ML estimates for possibly hypothetical materials (not simulated directly):

* Cu3TaTe4 (P-43m), W on Ta's site: ML-r2SCAN+rVV10 with HSE06 band edges (remark: further charges may be stable) (0/1-) acceptor level above the valence band 1.57 eV
* ScCu₂Ga/CdS(0001) Schottky junction: ML-r2SCAN with HSE06 band edges (remark: this method failed a lab check) barrier height ΦBn -0.34 eV